cubic TiEuO3; ML-HSE06 hybrid DFT; predicted energy band gap: 0.63 eV
S3H4F3NO (space group P2_1/c); ML-HSE06 hybrid DFT; predicted energy band gap: 4.84 eV